These calculated values have been blurred a little, so none is exact

compound; symmetry; case; method; remark; result
zinc-blende GaAs; F-43m; Cu at a Ga site paired with Zn on the Ga site; approximate HSE06; -; equilibrium binding energy at the valence band's top 0.2 eV
polar orthorhombic HfO2; -; nearest-neighbor pair of titanium on the hafnium site and a C_O substitution; approximate HSE06; the host may rearrange around C_O–Ti_Hf(+4); +4/+2 level relative to the VBM 2.45 eV
wurtzite GaN; -; Al on Ga's site next to As on N's site; approximate HSE06; -; defect-pair binding energy for Al_Ga(0) + As_N(+1) → Al_Ga–As_N(+1) -0.17 eV
Cu2O; Pn-3m; Na replacing a Cu atom beside N on the O site; approximate HSE06; -; 0/-1 charge-state transition energy above the VBM 1.38 eV
low quartz (SiO2); -; Al on Si's site next to As on Si's site; approximate HSE06; -; +1/0 level below the conduction band minimum 7.49 eV
wurtzite AlN; P63mc; Be substituting for Al paired with a Li_Al substitution; approximate HSE06; -; Fermi-level-dependent binding energy at the valence band's top 0.39 eV
Hf0.5Zr0.5O2 in hafnia's polar orthorhombic form, with Hf and Zr in alternate (001) planes; -; La on Hf's site next to a vacancy of O; approximate HSE06; -; binding energy of the complex formed via La_Hf(-1) + v_O(-1) → La_Hf–v_O(-2) -0.17 eV
4H-SiC; -; S_C substitution next to titanium at a silicon site; approximate HSE06; -; ε(+2/+1) − E_V 1.88 eV
GeO2; -; interstitial Be atom in charge state +2, rutile; approximate r2SCAN; -; hopping barrier for long-range diffusion (along [0 0 1]) 0.18 eV
Al2O3; -; 0 state of Sn in interstitial configuration, corundum; approximate r2SCAN; In r2SCAN a form with the displaced host atom further from the guest, or the host further rearranged, lies up to 0.4 eV below the lowest compact form; migration barrier (in all three dimensions) 1.74 eV
rutile SnO2; -; Sb_Sn-V_Sn complex; approximate HSE06; Sb_Sn–v_Sn can rearrange into a lower defect; ε(-2/-3) above the valence band maximum 2.68 eV
hexagonal La2O3; -; F_O bound to a nearest-neighbour O vacancy in charge state +3; approximate HSE06; The guest and the vacancy have formal charges of one sign, so they may repel, and be kept together only by the definition; long-range migration barrier (within the (0 0 1) plane) 0.1 eV